Task: estimate the ML-r2SCAN+rVV10 result for Sr₄CaS₅ (I4/mmm) (at T = 300 K).
Answer: phonon thermal conductivity of the isotopically pure crystal 9 W m-1 K-1

Q: What does ML-r2SCAN+rVV10 give for the (011) surface of TlAsO4 (Cmcm)?
A: The ionisation energy is 8.0 eV.

Task: estimate the ML-r2SCAN+rVV10 result for GeAsS₃ (P3̄1m) (remark: without LO-TO splitting).
Answer: highest-frequency Γ mode without LO–TO splitting 430 cm⁻¹

Q: What does ML-DFT (r2SCAN) give for Mg₇Cd₁₀As₂S₁₄ (Fmm2)?
A: The r2SCAN-calculated ε_inf is 5.2.

Q: What does ML-r2SCAN+rVV10 give for Si₅₂C₄₈ glass (ρ = 2.417 g/cm³) (remark: a learned potential made the glass)?
A: The elastic modulus is 198 GPa.

Task: estimate the ML-DFT (r2SCAN) result for ZnS(110) covered by Rh₂P.
Answer: areal energy density of the interface 1.3 J m-2

Q: What does ML-DFT (r2SCAN) give for Y₆AuAl₂ (P6̄2m)?
A: The plasma frequency is 2.5 eV.

Q: What does ML-DFT (r2SCAN) give for BaC₂ (I4/mmm)?
A: The high-frequency dielectric constant ε∞ is 3.4.

Q: What does ML-DFT (r2SCAN) give for Ti₂Mo₂Ni (I4/mmm)?
A: The predicted band gap Eg is 0.0 eV.

Q: What does ML-r2SCAN+rVV10 give for Cs2KBiSe3 (P213) (temperature: 300)?
A: The direction-averaged phonon thermal conductivity of the isotopically pure crystal at 300 K from the Boltzmann transport equation with r2SCAN is 0.26 W m-1 K-1.

Task: estimate the ML-r2SCAN+U result for the (100) facet of BiCrGeO₅ (P2₁/c).
Answer: ionisation energy 5.1 eV

Task: estimate the ML-DFT (r2SCAN) result for the (110) facet of VCrFeGe (F4̄3m).
Answer: specific surface energy 2.0 J m-2

Task: estimate the ML-DFT (r2SCAN) result for RuW2O6 (P42/mnm).
Answer: E_f -1.8 eV/atom

Q: What does ML-DFT (r2SCAN) give for Ca₃Mn₆RuB₂ (R3̄m)?
A: The predicted band gap Eg is 0.0 eV.

Task: estimate the ML-r2SCAN+rVV10 result for amorphous Ga59Zn24Sn17 oxide (remark: a learned potential made the glass).
Answer: elastic modulus 114 GPa

Q: What does ML-r2SCAN+rVV10 give for monolayer GaSe on Sb(01-12)?
A: The unrelaxed work of separation W_sep is 0.3 J m-2.

Q: What does ML-DFT (r2SCAN) give for the (101) surface of NaBaAgGeS4 (I-4) (from the bulk band edges)?
A: The ionisation energy is 3.9 eV.

Q: What does ML-r2SCAN+rVV10 give for Fm-3m Rh2P(110) on Cmcm ScGe2(010), fit 2 (remark: this method failed a lab check)?
A: The work of separation (WoS) is 3.2 J m-2.

Q: What does ML-DFT (r2SCAN) give for LiSb(PO₄)₂ (C2/m) (remark: without LO-TO splitting)?
A: The highest-frequency Γ mode without LO–TO splitting is 1260 cm⁻¹.

Task: estimate the ML-r2SCAN+rVV10 result for monolayer PdSe2 on Ni(100).
Answer: unrelaxed work of separation W_sep 3.4 J m-2

Q: What does ML-r2SCAN+rVV10 with HSE06 band edges give for Fe(110) in contact with NaTaO₃(120) (orthorhombic perovskite type)?
A: The n-type Schottky barrier is 0.1 eV.

Task: estimate the ML-hybrid DFT (HSE06) result for Li4Mg2Bi2Se (P-43n).
Answer: predicted band gap Eg 1.5 eV

Task: estimate the ML-DFT (r2SCAN) result for V₆MoIn₅ (Cmmm).
Answer: predicted band gap Eg 0.0 eV

Q: What does ML-r2SCAN+rVV10 give for Cs₂LiSbCl₆ (Fm3̄m)?
A: The mh is 1.6 m_0.

Q: What does ML-r2SCAN on a learned potential's paths give for vacancy-mediated Zn self-diffusion in Zn₃Sn₄ (C2/m) (path: the easiest)?
A: The diffusion barrier is 0.5 eV.

Task: estimate the ML-DFT (r2SCAN) result for amorphous Zn81Ba19 oxide (remark: a learned potential made the glass).
Answer: static dielectric constant ε0 13

Q: What does ML-r2SCAN+rVV10 give for two-layer Mg₂Al₂S₅ (remark: this method failed a lab check)?
A: The reversible work of separation per unit interface area is 0.25 J m-2.

Q: What does ML-HSE06 + spin-orbit coupling give for the interface of InGaN (In fraction 0.125) with ZnO grown on Mg₀.₁₂₅Zn₀.₈₇₅O(0001) (remark: this method failed a lab check)?
A: The valence band offset (In₀.₁₂₅Ga₀.₈₇₅N relative to ZnO) is 0.1 eV.

Task: estimate the ML-r2SCAN+rVV10 result for Sr4InSb3Se7O3 (P4/mmm) (remark: without LO-TO splitting).
Answer: highest-frequency Γ mode without LO–TO splitting 563 cm⁻¹

Task: estimate the ML-r2SCAN+D3 result for Si₁₇As₂₁Se₆₂ glass (remark: a learned potential made the glass).
Answer: formation energy per atom -0.2 eV/atom

Q: What does ML-HSE06 + spin-orbit coupling give for the interface of GaAs with Si grown on Al₀.₂₅Ga₀.₇₅As(001) (remark: this method failed a lab check)?
A: The valence band offset (GaAs relative to Si) is 0.1 eV.

Q: What does ML-r2SCAN+rVV10 give for Cs₂Pt₂Al (Immm)?
A: The E_f is -0.4 eV/atom.